Wherever a method is named below, the value is a machine-learned estimate of what it would give, not a calculation or measurement. Some random noise has been added.

The estimated r2SCAN value of the impurity-modified work of separation for polar orthorhombic hafnia-type ZrO2(210) coated with Sn(100), with S at 0.92 monolayer coverage at the boundary (remark: not checked against measurements) is 0.49 J/m².
For the interstitial-to-cluster binding energy of the dopant-decorated vacancy BiV in germanium with an interstitial O atom attached (remark: all defects neutral), estimated HSE06 yields 1.4 eV.
We report the estimated HSE06 attachment energy (one extra neutral interstitial joining a neutral cluster, positive if bound) for S at an interstitial site bound to a single BeV defect in germanium as about 4.2 eV.
If estimated HSE06 is used for the complex formed when an extra vanadium atom between lattice sites joins a complex of one vacancy and two N on adjoining lattice sites in silicon, the resulting neutral-interstitial binding energy is 2.4 eV.
Using estimated r2SCAN, we find that the segregation energy (negative when the best interface site is more stable than a site inside the semiconductor) for an interstitial Nb atom at the junction of CaAl2 and Si(111) (remark: an idealized interface) is -1.3 eV.
In the estimated r2SCAN description of the Na(110)/Ru-ended caesium chloride-type RuSi(111) interface after the addition of 1/2 ML of H (remark: not checked against measurements), the relaxed work of separation (cost per unit area of detaching the film, with the impurity on the more favourable face) is about 1.5 J/m².
Checked the estimated r2SCAN dopant segregation energy (positive if the dopant prefers the semiconductor interior to every interface site) for interstitial Zn at the Ge(001) face beneath a layer of ZrSi (FeB type) (remark: an idealized interface) and got -2.6 eV.
Note that the estimated HSE06 defect binding energy (pair and separate parts all uncharged, positive means bound) for Zr substituting for Si paired with an empty Si lattice site at nearest-neighbour distance in SiGe, ordered as zinc blende (the real alloy is random) is 2.5 eV.
At the estimated r2SCAN level, the interfacial dopant segregation energy for Ni2Ge on Si(110) with a single B interstitial at the interface (remark: an idealized interface) is -3.0 eV.
Property: work of adhesion (energy per area to part the interface into relaxed surfaces, leaving the impurity where the energy is lower); system: the RuAl(110)/orthorhombic perovskite-type YAlO3(100) stack with S at an areal density of 7.9 nm^-2 between the layers (remark: this method failed a lab check: a work of adhesion's change between two substrates); estimated r2SCAN+rVV10 value: about 0.7 J/m².
Entry for a vacancy whose nearest neighbours include two As in silicon: estimated HSE06 total neutral-cluster binding energy = 3.5 eV.
The short answer is that the estimated r2SCAN segregation energy (final minus initial energy as the dopant leaves the semiconductor interior for the best interface site) for substitutional In on the Si site at the interface of YGa2 on SiGe(001) (remark: an idealized interface) is -1.3 eV.
What does estimated HSE06 give for the binding energy (neutral pair relative to its separate neutral parts, positive if bound) of the nearest-neighbour configuration of N at a site normally held by Ge and a single vanadium interstitial in SiGe, ordered as zinc blende (the real alloy is random)? about 2.50 eV.
Density functional theory with estimated HSE06 puts the interstitial trapping energy (energy before capture minus energy after, neutral charge states throughout) for a single Ni interstitial added to a cluster of one Sb substituted next to a vacancy in Si (Fd-3m) at 3.1 eV.
